Estimates for ideal, clean interfaces

Crystal & Method & Remark & Work of separation [J/m^2] \\
\hline
Zn (0001)/YNi$_2$ (111) stack & surrogate r²SCAN+rVV10 & - & 3.17 \\
Sb$_2$TeSe$_2$ (0001)/ZnTe (111)A stack & surrogate r²SCAN+rVV10 & - & 0.3 \\
P-6m2 MoC(11-20) on Cmce Ga(100) & surrogate r²SCAN+rVV10 & - & 2.8 \\
TaSb$_2$ (001)/GaS (0001) stack & surrogate r²SCAN+rVV10 & this method failed a lab check: work of separation & 0.78 \\